ML-r2SCAN+rVV10 gives Sc$_{2}$Hg$_{2}$O in Fd$\bar{3}$m an E$_{form}$ of -1.6 eV atom⁻¹. ML-r2SCAN predicts that the Ge_Pt + Pt_Ge antisite pair in TiPt$_{2}$Ge in P6$_{2}$22 (charge: 0) has an energy cost of swapping two nearby atoms of 1.6 eV. ML-r2SCAN+rVV10 with HSE06 band edges gives NiAl(110) on Al2SiO5(101) (andalusite structure) an E$_{c}$ − E$_{F}$ at the interface of 2.7 eV. ML-r2SCAN predicts that Ta$_{3}$NbZn$_{2}$N$_{8}$ in R$\bar{3}$m has a conduction-band effective mass of 0.3 m_e. ML-r2SCAN predicts that Sm$_{4}$Zr$_{3}$IrN$_{4}$O$_{8}$ (010) in Pccm (from the bulk band edges) (remark: 4f levels left out) has an ionization potential (IP) of 3.9 eV. ML-r2SCAN+rVV10 gives Ia-3 Lu2O3(100) on P-3m1 MgO2H2(0001) (remark: this method failed a lab check) a work of separation (WoS) of 1.3 J m⁻². ML-r2SCAN gives Ca$_{10}$V$_{3}$O$_{12}$(PO$_{4}$)$_{3}$F$_{2}$ in P$\bar{6}$ (remark: without LO-TO splitting) a highest-frequency Γ mode without LO–TO splitting of 1100 1/cm. ML-r2SCAN predicts that amorphous Al$_{2}$O$_{3}$ with a crystalline CuRh metal gate, interfacial oxygen 7 nm⁻² (remark: a learned potential made the glass; this method failed a lab check) has a Φ$_{m}$,eff of 6.4 eV. ML-r2SCAN+rVV10 predicts that monolayer GaTe on ZrSiSe has an unrelaxed work of separation W$_{sep}$ of 0.3 J m⁻². ML-r2SCAN+rVV10 with HSE06 band edges gives the cubic AgSbF$_{6}$(110)/orthorhombic Si$_{2}$CN$_{4}$(100) heterojunction a valence band step from Si$_{2}$CN$_{4}$ to AgSbF$_{6}$ of -0.7 eV. ML-r2SCAN+rVV10 predicts that amorphous In$_{17.7}$Al$_{17.3}$Ga$_{4}$Zn$_{1.2}$O$_{59.8}$ (remark: a learned potential made the glass) has a density (d) of 5.2 g/cm3. ML-r2SCAN+rVV10 predicts that Am and S on each other's sites in AmS in P-3m1 (charge: 0) has an energy cost of swapping two nearby atoms of 8.5 eV. ML-r2SCAN gives ZnSn$_{2}$F$_{6}$ in P2$_{1}$/c an E$_{form}$ of -2.5 eV atom⁻¹. ML-r2SCAN+rVV10 gives K$_{2}$NaGaP$_{2}$ (210) in Ibam an ionization potential (IP) of 3.2 eV. ML-HSE06 predicts that CaZn$_{2}$N$_{2}$ (10$\bar{1}$1) in P$\bar{3}$m1 (from the bulk band edges) has an ionization potential (IP) of 3.6 eV. ML-r2SCAN, quasi-harmonic to first order predicts that CaPtO$_{2}$ in P4$_{2}$/mmc has a direction-averaged linear expansion coefficient α$_{L}$(300 K) computed with the r2SCAN functional of 7 10⁻⁶/K. ML-r2SCAN+rVV10 with HSE06 band edges predicts that P21/c Pd7Se2(001) on R-3c Ga2O3(0001) (remark: this method failed a lab check) has an E$_{c}$ − E$_{F}$ at the interface of 1.9 eV. ML-r2SCAN+rVV10 with HSE06 band edges gives the rock-salt NaH(100)/hexagonal Li$_{3}$As(10$\bar{1}$1) heterojunction a valence band step from Li$_{3}$As to NaH of -2.2 eV. ML-r2SCAN+rVV10 predicts that the Ge_Ga + Ga_Ge antisite pair in GaGeSe$_{3}$ in P$\bar{3}$1m (charge: 0) has an energy cost of swapping two nearby atoms of 1.4 eV. ML-r2SCAN predicts that Pr3O4H in Cmcm (remark: without LO-TO splitting) has a highest-frequency Γ mode without LO–TO splitting of 1687 1/cm. ML-r2SCAN+rVV10 predicts that Ra4Mg3F14 in Amm2 (remark: without LO-TO splitting) has a highest-frequency Γ mode without LO–TO splitting of 513 1/cm. ML-r2SCAN with HSE06 band edges predicts that CaAl$_{2}$ on top of diamond(110) (remark: this method failed a lab check) has an E$_{c}$ − E$_{F}$ at the interface of 4.2 eV. an ML model of a learned potential predicts that amorphous Ge$_{16.2}$Y$_{12.3}$Sr$_{11.1}$O$_{57.4}$N$_{3}$ has a mass per unit volume of 4.4 g/cm3. ML-r2SCAN+rVV10 gives the ZrTe$_{2}$/monolayer phosphorene junction an unrelaxed work of separation W$_{sep}$ of 0.3 J m⁻².